1. Co2NiCaO6 (Pnma, No. 62): ML-DFT (r2SCAN) shear modulus G 89 GPa
2. CsNa2LiInBr2Cl3 (P-1): ML-r2SCAN+rVV10 enthalpy of formation -1.76 eV/atom